Surrogate-model predictions for possibly hypothetical materials (not calculations):

1. NaHoCu6O8 (Pm-3): ML-r2SCAN+U (remark: without LO-TO splitting) highest zone-center phonon frequency 605 cm-1
2. K4Rb3TbSe13 (P321): ML-r2SCAN+rVV10 (remark: without LO-TO splitting) highest zone-center phonon frequency 260 cm-1
3. LuAgSe2 (P2_12_12_1): ML-r2SCAN+rVV10 (remark: without LO-TO splitting) highest zone-center phonon frequency 207 cm-1
4. C9H12N4O (P2_1): ML-DFT-r2SCAN (remark: without LO-TO splitting) highest zone-center phonon frequency 3260 cm-1
5. Al2PN (P-3m1): ML-DFT-r2SCAN (remark: without LO-TO splitting) highest zone-center phonon frequency 701 cm-1
6. K2LiV6FeCu15O27 (P-1): ML-DFT-r2SCAN (remark: without LO-TO splitting) highest zone-center phonon frequency 856 cm-1
7. BaVTi2O6 (C2/c): ML-r2SCAN+U (remark: without LO-TO splitting) highest zone-center phonon frequency 805 cm-1
8. AgYICl (Cc): ML-HSEsol (remark: without LO-TO splitting) highest zone-center phonon frequency 239 cm-1
9. CaMg5SnTeSe6 (P2_1/c): ML-HSEsol (remark: without LO-TO splitting) highest zone-center phonon frequency 300 cm-1
10. NbInGeNO8 (Pm): ML-DFT-r2SCAN (remark: without LO-TO splitting) highest zone-center phonon frequency 1200 cm-1
11. Ba3Cu2Al2F16 (P2_1): ML-DFT-r2SCAN (remark: without LO-TO splitting) highest zone-center phonon frequency 679 cm-1
12. AlSbSe2S2 (P222): ML-r2SCAN+rVV10 (remark: without LO-TO splitting) highest zone-center phonon frequency 473 cm-1
13. Rb4Cu7GeWO11 (Cm): ML-r2SCAN+U (remark: without LO-TO splitting) highest zone-center phonon frequency 903 cm-1
14. CrF4 (P2_1/c): ML-r2SCAN+rVV10 (remark: without LO-TO splitting) highest zone-center phonon frequency 777 cm-1
15. CaV3O8 (P21/m): ML-r2SCAN+rVV10 (remark: without LO-TO splitting) highest zone-center phonon frequency 1006 cm-1
16. AlRuO3F (P-1): ML-DFT-r2SCAN (remark: without LO-TO splitting) highest zone-center phonon frequency 817 cm-1
17. FeZrF6 (P-1): ML-r2SCAN+U (remark: without LO-TO splitting) highest zone-center phonon frequency 635 cm-1
18. RbNa2UBr6 (P-31m): ML-r2SCAN+U (remark: without LO-TO splitting) highest zone-center phonon frequency 187 cm-1
19. KScTiNbO2 (Pm-3m): ML-DFT-r2SCAN (remark: without LO-TO splitting) highest zone-center phonon frequency 524 cm-1
20. AuICl2 (R-3c): ML-DFT-r2SCAN (remark: without LO-TO splitting) highest zone-center phonon frequency 284 cm-1
21. SrZnSb (C2/m): ML-r2SCAN+rVV10 (remark: without LO-TO splitting) highest zone-center phonon frequency 185 cm-1
22. NaSnH10C4N3 (P1): ML-DFT-r2SCAN (remark: without LO-TO splitting) highest zone-center phonon frequency 3377 cm-1
23. Ba3Ga4ClO4F9 (R-3m): ML-DFT-r2SCAN (remark: without LO-TO splitting) highest zone-center phonon frequency 743 cm-1
24. Mn2InMo3Se8 (R-3m): ML-DFT-r2SCAN (remark: without LO-TO splitting) highest zone-center phonon frequency 269 cm-1
25. FeHC5O4 (C2/m): ML-r2SCAN+U (remark: without LO-TO splitting) highest zone-center phonon frequency 3228 cm-1
26. Ti2Pt3Ag (C2): ML-DFT-r2SCAN (remark: without LO-TO splitting) highest zone-center phonon frequency 250 cm-1
27. CuV2O6 (Pbcn): ML-r2SCAN+U (remark: without LO-TO splitting) highest zone-center phonon frequency 925 cm-1
28. Ca3Si3Ag14As8S30 (P-1): ML-DFT-r2SCAN (remark: without LO-TO splitting) highest zone-center phonon frequency 520 cm-1
29. MgPtWO6 (Pc): ML-r2SCAN+U+rVV10 (remark: without LO-TO splitting) highest zone-center phonon frequency 863 cm-1
30. Ni(SH)2 (P-3m1): ML-r2SCAN+U+rVV10 (remark: without LO-TO splitting) highest zone-center phonon frequency 2990 cm-1
31. NbPtGa (F-43m): ML-DFT-r2SCAN (remark: without LO-TO splitting) highest zone-center phonon frequency 220 cm-1
32. NaHg2Cl5 (P21/m): ML-r2SCAN+rVV10 (remark: without LO-TO splitting) highest zone-center phonon frequency 339 cm-1